Q: What does ML-r2SCAN give for hexagonal Mo3N6Sc2 (P63/mcm, no. 193)?
A: The bulk elastic modulus is 265 GPa.

Q: What does ML-r2SCAN+rVV10 give for Na2LiAgBr2Cl2 (Cmcm)?
A: The hole eff. mass is 2.03 mₑ.